Predictions of a model fitted to DFT for materials that may not exist (not calculations).

compound, space group, system, functional, surface energy [J/m²]
monoclinic Rb4NaVWO4F8(110) surface, No. 8, -, ML-r²SCAN+rVV10, 0.37
NiPdAuIn, F-43m, (100) surface, ML-r²SCAN, 1.41
TcN3, Pnma, (100) surface, ML-r²SCAN, 0.76
monoclinic SbB3O6(22-1) surface, No. 9, -, ML-r²SCAN, 0.60